Machine-learning estimates, not calculations

When AgGaTe2(110) on As2Te3(201) is calculated with ML-estimated r2SCAN+rVV10, the work of separation is 0.2 J/m².

We ran ML-estimated r2SCAN+rVV10 on YZn(111) on Ca3VN3(001) (remark: this method failed a lab check: work of separation) and found that its work of separation is 1.8 J/m².

We ran ML-estimated r2SCAN+rVV10 on Pna21 BeSiN2(010) on C2/m HgCdO2(11-1) and found that its work of separation is 2.4 J/m².

We ran ML-estimated r2SCAN+rVV10 on P21/m TaSe3(001) on P63/mmc Nd(0001) and found that its work of separation is 2.4 J/m².

We ran ML-estimated r2SCAN+rVV10 on ThRh3(100) on LaRh(010) and found that its work of separation is 3.6 J/m².

When Zr3O(0001) on Co2MnAl(100) is calculated with ML-estimated r2SCAN+rVV10, the work of separation is 4.4 J/m².

When Hf3Si2(111) on Cu2CdSiS4(110) is calculated with ML-estimated r2SCAN+rVV10 (remark: this method failed a lab check: work of separation), the work of separation is 2 J/m².

When Fe(100) on FeNi3(100) is calculated with ML-estimated r2SCAN+rVV10, the work of separation is 4.7 J/m².

When YGe(010) on Zr3Te(101) is calculated with ML-estimated r2SCAN+rVV10, the work of separation is 2.1 J/m².

We ran ML-estimated r2SCAN+rVV10 on RbIO3(11-20) on cubic ZrO2(110) and found that its work of separation is 1.2 J/m².

We ran ML-estimated r2SCAN+rVV10 on W2C(111) on PtIn2(110) and found that its work of separation is 2.9 J/m².

When Fm-3m Pt(111) on Immm LiC(011) is calculated with ML-estimated r2SCAN+rVV10 (remark: this method failed a lab check: work of separation), the work of separation is 2.2 J/m².